La₄O₄Se₂Te (Amm2) by ML-r2SCAN shifted to the HSE06 gap -> estimated absorption onset relative to the band gap 0.093 eV